Machine-learning estimates for real and hypothetical materials (not calculations).

- Tc$_2$CuIn$_3$Zr$_4$Mg$_3$ (P4/mmm): ML-r2SCAN intensity reflection coefficient at 450 nm 53.3 %
- Ir$_2$AuSi$_2$ (Fddd): ML-r2SCAN intensity reflection coefficient at 450 nm 42.2 %